Surrogate-model predictions

Crystal & Functional & Remark & Work of separation W$_{sep}$ [J/m^2] \\
\hline
Fm-3m K2Se(111) on P4/nmm BiOCl(001) & ML-r²SCAN+rVV10 & - & 0.22 \\
SrRuO$_{3}$(100) (Pnma) deposited on Pd$_{2}$B(010) (Pnnm) & ML-r²SCAN+rVV10 & - & 2.27 \\
SrCl$_{2}$(110) (Fm-3m) deposited on Th$_{3}$Sb$_{4}$(110) (I-43d) & ML-r²SCAN+rVV10 & - & 0.61 \\
MoTe$_{2}$(0001) (P6$_{3}$/mmc) deposited on YNiSb(110) (F-43m) & ML-r²SCAN+rVV10 & - & 0.82 \\
AuZn(111) (Pm-3m) deposited on Au(100) (Fm-3m) & ML-r²SCAN+rVV10 & - & 2.4 \\
Ir(111) (Fm-3m) deposited on NbB$_{2}$(10-11) (P6/mmm) & ML-r²SCAN+rVV10 & - & 4.17 \\
TiO$_{2}$(110) (P4$_{2}$/mnm) deposited on YF$_{3}$(010) (Pnma) & ML-r²SCAN+rVV10 & - & 0.85 \\
P6/mmm HfB2(10-11) on Pm-3m TiRu(110) & ML-r²SCAN+rVV10 & - & 5 \\
In(101) on Ga$_{2}$O$_{3}$(11−20) (corundum type) & ML-r²SCAN+rVV10 & this method failed a lab check: a work of adhesion's change between two substrates & 0.79 \\
Ni$_{3}$Se$_{2}$(10-11) (R32) deposited on SrMg(100) (Pm-3m) & ML-r²SCAN+rVV10 & - & 2.53 \\
Pd$_{3}$S(001) (Cmcm) deposited on Gd$_{3}$GaO$_{6}$(110) (Cmc2$_{1}$) & ML-r²SCAN+rVV10 & this method failed a lab check: work of separation & 1.28 \\
Ti$_{2}$InN(0001) (P6$_{3}$/mmc) deposited on Pt(100) (Fm-3m) & ML-r²SCAN+rVV10 & - & 6.63 \\
VFeSb(110) (F-43m) deposited on Sr$_{3}$Ti$_{2}$O$_{7}$(001) (I4/mmm) & ML-r²SCAN+rVV10 & - & 1.46 \\
LiPb(11-20) (R-3m) deposited on Ni$_{3}$C(01-12) (R-3c) & ML-r²SCAN+rVV10 & - & 2.44 \\
Zr$_{5}$Ge$_{3}$(10-10) (P6$_{3}$/mcm) deposited on HoS(100) (Fm-3m) & ML-r²SCAN+rVV10 & - & 2.09 \\
I41/amd Sn(100) on P63/mmc GaS(0001) & ML-r²SCAN+rVV10 & this method failed a lab check: work of separation & 0.31 \\
YP(100) (Fm-3m) deposited on VIr$_{3}$(100) (Pm-3m) & ML-r²SCAN+rVV10 & - & 3.22 \\
Ti$_{8}$C$_{5}$(01-12) (R-3m) deposited on RuO$_{2}$(101) (P4$_{2}$/mnm) & ML-r²SCAN+rVV10 & - & 4.35 \\
Sc$_{2}$C(10-10) (P-3m1) deposited on Ba$_{2}$ZnBi$_{2}$(110) (Ibam) & ML-r²SCAN+rVV10 & this method failed a lab check: work of separation & 1.09 \\
Na(110) on MnP-type PdSi(011) & ML-r²SCAN+rVV10 & this method has passed no lab check, and failed one on pairs that react & 1.57 \\
Nb$_{3}$Sn(100) (Pm-3n) deposited on HgIn(01-12) (R-3m) & ML-r²SCAN+rVV10 & - & 2.3 \\
Hf(0001) on VC(110) (rock salt structure) & ML-r²SCAN+rVV10 & this method has passed no lab check, and failed one on pairs that react & 5.9 \\
TiN(001) on scheelite-type PbWO$_{4}$(001) & ML-r²SCAN+rVV10 & this method failed a lab check: a work of adhesion's change between two substrates & 1.22 \\
R-3m NaScO2(0001) on I41/a SrWO4(101) & ML-r²SCAN+rVV10 & - & 1.14 \\
TiH$_{2}$(101) (I4/mmm) deposited on SiO$_{2}$(10-10) (P3$_{2}$21) & ML-r²SCAN+rVV10 & this method failed a lab check: work of separation & 2.26 \\
PtGe$_{2}$(110) (Pnnm) deposited on HfTe$_{2}$(0001) (P-3m1) & ML-r²SCAN+rVV10 & - & 0.36 \\
YCu$_{5}$(11-21) (P6/mmm) deposited on TaGe$_{2}$(0001) (P6$_{2}$22) & ML-r²SCAN+rVV10 & - & 3.02 \\
Pnma YAlO3(001) on F-43m ScNiBi(110) & ML-r²SCAN+rVV10 & - & 1.21 \\
Bi$_{2}$Ru$_{2}$O$_{7}$(110) (Fd-3m) deposited on Ti$_{5}$Si$_{3}$(10-10) (P6$_{3}$/mcm) & ML-r²SCAN+rVV10 & - & 4.73 \\
Pbam Ru5Si3(010) on P4mm PbTiO3(100) & ML-r²SCAN+rVV10 & this method failed a lab check: work of separation & 1.8 \\
Ga$_{3}$PO$_{7}$(11-20) (R3m) deposited on CaO(100) (Fm-3m) & ML-r²SCAN+rVV10 & - & 1.6 \\
Ni$_{5}$Ge$_{3}$(110) (C2) deposited on Zr(10-11) (P6$_{3}$/mmc) & ML-r²SCAN+rVV10 & - & 4.21 \\